formula; symmetry; method; predicted band gap [eV]
SrCo2SbF8; F-43m; ML-HSE06; 1.58
NiTlK2F6; I4/mmm; ML-HSE06; 1.65
ZnCu2TeO6; C2/c; ML-HSE06; 3.23
Ag3LaK18I14Br4; Iba2; ML-HSE06; 2.39
CaSnN2O8; C2/c; ML-HSE06; 5.06
ZrGeN2; R-3m; ML-HSE06; 0.93
GeS2 (germanium disulfide); R-3m; ML-GW (G₀W₀@r2SCAN); 1.64
Sr2Na3K6Br13; P-1; ML-HSE06; 5.59
Sr3Si4PtRh; C2/m; ML-HSE06; 0.00
Sr4Ba28As7PCl40; Immm; ML-HSE06; 2.12
PaScMg2N4; P2/m; ML-HSE06; 2.62
Sr4Mg3O7; Immm; ML-DD-RSH-CAM with spin-orbit coupling; 5.86
Ag4GeSb2Te; P-4; ML-G0W0 with spin-orbit coupling; 0.19
ZrTlNaSe3; P21/m; ML-HSE06; 1.33
Cd2Zn12MgS15; Cmc21; ML-HSE06; 3.21
PtMnK3I3Cl5; P3; ML-HSE06; 1.42
SnCu2CaSe4; I-42m; ML-HSE06; 1.36
MoRb2IBr5; I4mm; ML-HSE06; 0.97
KSbCuCl6; C2; ML-HSE06; 2.19
NaBa2TcH6; P-4; ML-HSE06; 2.47
MgCd(CN2)2; R-3m; ML-HSE06; 4.21
Zn2Lu2O5; Pca21; ML-HSE06; 3.42
MnZnTeO6; P312; ML-HSE06; 3.76
Sr2FeUS6; Fm-3m; ML-HSE06; 1.12